# Values estimated by a neural network for possibly hypothetical materials

amorphous Sc0.6Ba0.4O0.95N0.24 on 4H-SiC by ML-r2SCAN with hybrid band edges (remark: a learned potential made the glass; this method failed a lab check) -> conduction-edge offset (Sc₀.₆Ba₀.₄O₀.₉₅N₀.₂₄ relative to 4H-SiC) 0.17 eV